{"formula": "amorphous SiO2/HfO2 stack with an oxide layer whose cations are 50% strontium and 50% thulium at a combined areal density of 10.9×10¹⁴ cm⁻²", "xc": "ML-DFT (r2SCAN)", "remark": "a learned potential made the glass; this method failed a lab check; the HfO2 is largely crystalline", "Vth change [V]": -0.76}